Estimated by a model fitted to DFT

We ran ML-estimated HSE06 on O hopping via vacancies in GaAs (F-43m) (zinc-blende, on As's site, paired with a vacancy of As, charge -2) and found that its migration barrier is 2.52 eV.
When the +3 state of interstitial Sb in ZnS (F-43m) (zinc-blende) is calculated with ML-estimated r2SCAN, the kinetic barrier to long-range diffusion is 1.22 eV.
When Hf(i) in the +4 charge state in CdTe (F-43m) (zinc-blende) is calculated with ML-r2SCAN, the migration energy is 1.42 eV.
We ran ML-predicted HSE06 on interstitial Cr atoms, q = +2 in BN (zinc-blende) and found that its migration barrier is 2.57 eV.
When Cl substituting Si and migrating via a Si vacancy, q = +1 in SiC (3C) is calculated with ML-predicted r2SCAN, the migration barrier is 5.42 eV.
We ran estimated r2SCAN on the Be_Y-V_Y pair with charge -4 in rhombohedral YOF and found that its migration barrier is 2.34 eV.
We ran ML-predicted r2SCAN on Be migration by the vacancy mechanism in Sc2O3 (Ia-3) (bixbyite, on Sc's site, paired with a vacancy of Sc, charge -4) and found that its migration barrier is 1.98 eV.
We ran ML-r2SCAN on Sn migration by the vacancy mechanism in ZrN (Fm-3m) (rock-salt, on N's site, paired with a vacancy of N) and found that its rate-limiting migration barrier is 4.08 eV.
We ran estimated r2SCAN on the Cr interstitial in the +3 charge state in GeO2 (rutile) and found that its migration barrier is 1.62 eV.
When sulfur migration by the interstitial mechanism in GaN (P63mc) (wurtzite, charge -2) is calculated with ML-predicted HSE06, the migration barrier is 1.29 eV.
We ran ML-estimated DFT (r2SCAN) on migration of the vanadium interstitial in hexagonal lanthanum oxide (P-3m1) (q=0) and found that its migration barrier is 1.29 eV.
We ran surrogate r2SCAN on substitutional I on the O sublattice diffusing with a O vacancy [+1] in litharge-type SnO and found that its migration barrier is 2.18 eV.
When B migration by the interstitial mechanism in Cu2O (Pn-3m) (cuprite, charge +3) is calculated with ML-predicted HSE06, the migration energy is 1.06 eV.
When Br migration by the vacancy mechanism in HfSiO4 (I41/amd) (zircon-type, on O's site, paired with a vacancy of O, charge +3) is calculated with surrogate r2SCAN, the migration barrier is 3.14 eV.
We ran ML-estimated HSE06 on the +3 state of Ta_i in ZrSiO4 (zircon-type) and found that its migration energy is 1.03 eV.
We ran estimated HSE06 on interstitially diffusing Co carrying total charge +1 in GaSb (F-43m) (zinc-blende) and found that its activation energy for migration is 0.48 eV.
When Fe_int [+2] in polar orthorhombic HfO2 is calculated with ML-predicted r2SCAN, the activation energy for migration is 2.66 eV.
We ran surrogate r2SCAN on S migration by the vacancy mechanism in ZrO2 (P42/nmc) (tetragonal, on O's site, paired with a vacancy of O, charge 0) and found that its migration enthalpy is 2.68 eV.
When Se interstitial with charge +2 in rock-salt MgO is calculated with ML-predicted r2SCAN, the migration barrier is 1.34 eV.
We ran ML-estimated r2SCAN on Cr migration by the interstitial mechanism in WS2 (P63/mmc) (bulk 2H, charge +1) and found that its energy barrier for diffusion (excluding formation) is 0.98 eV.
When migration of interstitial nickel in LiTaO3 (R3c) (rhombohedral, charge +3) is calculated with ML-predicted HSE06, the kinetic barrier to long-range diffusion is 2.09 eV.
We ran estimated HSE06 on Te_O bound to a nearest-neighbour O vacancy, q = +2 in Y2O3 (Ia-3) (bixbyite) and found that its kinetic barrier to long-range diffusion is 2.44 eV.
When diffusing P interstitials carrying total charge +3 in ZnTe (F-43m) (zinc-blende) is calculated with ML-estimated r2SCAN, the energy barrier for diffusion (excluding formation) is 1.01 eV.
When interstitial Mo atoms with charge +1 in InGaAs2 (P-4m2) (ordered zinc-blende) is calculated with surrogate HSE06, the rate-limiting migration barrier is 0.78 eV.